Br1 Ga1 Se1 in No. 29
functional: ML-HSE06 hybrid DFT
estimated band gap: 3.38 eV

Mn15 S8 Se8 Sn1 in No. 5
functional: ML-HSEsol
estimated band gap: 1.39 eV

Ga1 Rh1 Zn1 Zr1 in No. 216
functional: ML-HSE06 hybrid DFT
estimated band gap: 0.00 eV

KCaSbO4 in I4mm
functional: ML-HSE06 hybrid DFT
estimated band gap: 3.96 eV

Al1 Ca1 N1 in No. 129
functional: ML-HSE06 hybrid DFT
estimated band gap: 0.00 eV

Ge1 Sc2 Se5 in No. 18
functional: ML-G0W0 with spin-orbit coupling
estimated band gap: 1.80 eV

Tl2BaP4O12 in I-4
functional: ML-HSE06 hybrid DFT
estimated band gap: 5.82 eV

Ga7 Hf24 Os14 Re3 in No. 123
functional: ML-HSE06 hybrid DFT
estimated band gap: 0.00 eV